{"compound": "SrAs2O4", "space_group": "C2", "method": "ML-HSE06", "predicted VBM–CBM gap [eV]": 5.03}